Estimates from a network trained on simulations for real and hypothetical materials (not calculations)

Fm-3m Cu(100) on P-4m2 AlInP2(001) [zincblende (100)], fit 2; ML-r2SCAN+rVV10 with HSE06 band edges (remark: this method failed a lab check); Schottky barrier height for electrons: 1.13 eV
tetragonal Mo2N(101) contact on trigonal CaSb2O6(11-20); ML-r2SCAN+rVV10 with HSE06 band edges (remark: this method failed a lab check); Schottky barrier height for electrons: 0.70 eV